Calculated results with some random noise added

With approximate HSE, we obtain for C migration by the interstitial mechanism in HfO2 (Pca21) (polar orthorhombic, charge -2) a migration barrier (along [0 0 1]) of 1.45 eV.
Calculations on interstitial iron diffusion in 3C-SiC (doubly positive) with approximate HSE (remark: At the highest saddle the closed shell isn't the lowest electronic state; If the spin changes on the way, to 4 unpaired electrons, the barrier in r2SCAN could be as low as 2.76 eV; If the spin changes on the way, to 4 unpaired electrons, the barrier in HSE06 could be as low as 2.55 eV; If the spin changes on the way, to 2 unpaired electrons, the barrier in r2SCAN in the smaller cell could be as low as 2.86 eV) yield a migration barrier (in all three dimensions) of 3.6 eV.
Calculations on Pt on Si's site next to interstitial F in diamond cubic Si (Fd-3m) with approximate HSE yield a binding energy (positive if they attract) (Pt_Si(0) + F_i(-1) → Pt_Si–F_i(-1)) of 0.84 eV.
Calculations on a nitrogen dopant on an oxygen site paired with a chlorine dopant on an oxygen site in β-Ga₂O₃ with approximate HSE yield a transition level above valence band (+1/0) of 1.77 eV.
Calculations on a zirconium dopant on a silicon site paired with a carbon dopant on an oxygen site in alpha-quartz SiO₂ with approximate HSE (remark: C_O–Zr_Si(-1) has rearranged away from the named sites; C_O–Zr_Si(-2) has rearranged away from the named sites) yield a transition level above valence band (-1/-2) of 4.58 eV.
Calculations on F on O's site next to Sr on La's site in rhombohedral LaAlO3 (R-3c) with approximate HSE yield a binding energy (positive if they attract) (F_O(+1) + Sr_La(0) → F_O–Sr_La(+1)) of 0.38 eV.
With approximate HSE, we obtain for a gallium vacancy paired with a sulfur dopant on a phosphorus site in GaP a transition level above valence band (0/-1) of 0.71 eV.
With approximate HSE, we obtain for Mg on Zr's site next to Nb on Zr's site in monoclinic ZrO2 (P21/c) (remark: the host may rearrange around Mg_Zr–Nb_Zr(+2); the host may rearrange around Mg_Zr–Nb_Zr(+1)) a transition level above valence band (+2/+1) of 0.95 eV.
With approximate HSE, we obtain for Al on Ga's site next to Li on Zn's site in InGaZnO4 (P2/m) (an ordered alloy) a binding energy (positive if they attract) (Al_Ga(0) + Li_Zn(+1) → Al_Ga–Li_Zn(+1)) of -0.19 eV.
Calculations on a hydrogen interstitial paired with a hydrogen interstitial in GaN with approximate HSE yield a transition level above valence band (+2/0) of 1.87 eV.